These calculated values have been blurred a little, so none is exact

Crystal, Case, Method, Remark, Binding energy (positive if they attract) (Ba_Hf(0) + Lu_Hf(-1) → Ba_Hf–Lu_Hf(-1)) [eV]
baddeleyite-type HfO2, Ba_Hf substitution paired with a Lu atom occupying a Hf site, approximate HSE06, the host may rearrange around Ba_Hf–Lu_Hf(-1); the host may rearrange around Ba_Hf(0), 0.4